Antisite Ga on the Ag sublattice in AgGa₂AsSe₂ (No. 119) was studied in ML-hybrid DFT (HSE06) (remark: further charges may be stable), where its (+1/0) donor level above the valence band equals 0.9 eV.